| Crystal | Symmetry | System | Functional | Remark | Result |
|---|---|---|---|---|---|
| Sr₃SnTe₄ | R32 | - | ML-r²SCAN+rVV10 | - | ΔHf -1.56 eV per atom |
| a-Ho₀.₇Ti₀.₃O₁.₂N₀.₃/monolayer MoS₂ heterojunction | - | - | ML-r²SCAN with hybrid band edges | a learned potential made the glass; this method failed a lab check; 4f levels left out | CBO (Ho₀.₇Ti₀.₃O₁.₂N₀.₃ minus MoS₂) 2.53 eV |
| Ca2HfO4 | Pbam | interstitial H, in the growth that favours it most | ML-r²SCAN with HSE06 band edges | further charges may be stable | energy of defect formation with the Fermi level at the gap centre 1.03 eV |
| Ba12Sc5Ni2Sn5 | I4/mmm | - | ML-r2SCAN | - | ωp 1.26 eV |